Machine-learning estimates, not calculations

formula	space group	case	method	remark	result
β-Si3N4	-	zirconium on the silicon site beside oxygen at a nitrogen site	estimated HSE06	-	binding energy (positive if they attract) (between neutral defects) 1.13 eV
wurtzite AlN	-	Se_N-V_N pair	ML-predicted HSE06	shallow levels aren't counted	transition level above valence band (+1/0) 3.98 eV
diamond cubic Si	Fd-3m	Au_Si-Au_Si complex	ML-HSE06	-	neutral binding energy 1.57 eV
anatase TiO2	-	complex of substitutional F on the O sublattice and a Sc_Ti substitution	ML-predicted HSE06	-	binding energy for all-neutral constituents 3 eV
bulk 2H-MoS2	-	I on S's site next to Sn on Mo's site	ML-HSE06	shallow levels aren't counted	ε(0/-1) − E_V 0.2 eV
rhombohedral perovskite LaAlO3	-	nearest-neighbour pair of a vacancy on the O sublattice and the Ti_Al substitutional defect	surrogate HSE06	-	charge-conserving binding energy for Ti_Al(0) + v_O(0) → Ti_Al–v_O(0) 0.36 eV
monoclinic HfO2	-	1NN complex of the W-on-Hf substitution with W occupying one Hf site	ML-predicted HSE06	-	defect-pair binding energy for W_Hf(-1) + W_Hf(-1) + e⁻ → W_Hf–W_Hf(-3) 0.33 eV
alpha-quartz SiO2	-	1NN complex of O on the Si sublattice with Re at a site normally held by Si	ML-estimated HSE06	-	pair binding energy for a Fermi level at mid-gap 1.59 eV
zircon (ZrSiO4)	-	vacancy of Si next to a vacancy of Zr	ML-predicted HSE06	-	binding energy (positive if they attract) (between neutral defects) 1.8 eV
h-BN	-	Ti_B substitution beside substitutional Mg on the B sublattice	ML-estimated HSE06	-	binding energy in the neutral charge state 2.75 eV
α-Al2O3	-	first-neighbour pair formed by substitutional Se on the O site and the H_i defect	ML-estimated HSE06	shallow levels aren't counted	thermodynamic +3/+2 level above the valence band 0.99 eV
rutile GeO2	P42/mnm	H_i-Mn_i pair	ML-predicted HSE06	-	energy gain upon H_i(+1) + Mn_i(+3) → H_i–Mn_i(+4) -0.73 eV
SiGe, ordered as zinc blende (the real alloy is random)	-	F_Si-Ru_Si pair	surrogate HSE06	-	binding energy evaluated at the conduction band's bottom 0.56 eV
ZrO2	P42/nmc	S migration by the interstitial mechanism, tetragonal, charge -2	ML-estimated r2SCAN	-	migration enthalpy 1.26 eV
CuAu-I ordered InGaAs2	-	nearest-neighbour configuration of a single Ba atom replacing Ga and the O_i defect, an ordered alloy	ML-HSE06	shallow levels aren't counted	transition level above valence band (0/-1) 0.33 eV
wurtzite ZnO	-	La on Zn's site next to P on O's site	ML-predicted HSE06	shallow levels aren't counted	E(+4/+2) − E_VBM 0.1 eV
wurtzite GaN	P63mc	single La atom replacing Ga as a nearest neighbour of a single N vacancy	estimated HSE06	-	complex binding energy for total charge +3 1.42 eV
zinc-blende AlAs	-	Si interstitial, q = +4	surrogate HSE06	-	diffusion barrier 2.02 eV
bixbyite In2O3	Ia-3	complex of Mo substituting for In and a single Ca atom replacing In at nearest-neighbour separation	estimated HSE06	shallow levels aren't counted	location of ε(+2/+1) above the valence band edge 2.02 eV
ZnS	-	interstitially diffusing Be, q = +2, zinc-blende	estimated r2SCAN	-	hopping barrier for long-range diffusion 0.85 eV
GaSb	F-43m	Hf migration by the vacancy mechanism, zinc-blende, on Ga's site, paired with a vacancy of Ga, charge +1	ML-estimated HSE06	-	diffusion barrier 1.99 eV
hexagonal La2O3	P-3m1	Ti_La substitutional defect directly beside a single Sr atom replacing La	ML-predicted HSE06	shallow levels aren't counted	E(0/-1) − E_VBM 3.97 eV
zinc-blende GaAs	F-43m	substitutional Cd on the Ga sublattice next to O at an As site	ML-estimated HSE06	-	binding energy for E_F pinned at the conduction band's bottom 0.32 eV
hafnon, HfSiO4	-	extra Cl atom between lattice sites and a single Y atom replacing Si side by side	ML-HSE06	shallow levels aren't counted	transition level above valence band (-1/-2) 4.33 eV